ML estimates for known or invented materials.

ML-r2SCAN run on GdSiGe (Pnma) finished: Poisson's ratio = 0.308
ML-r2SCAN run on triclinic BaPt2Al3 (P1, #1) finished: Poisson's ratio = 0.308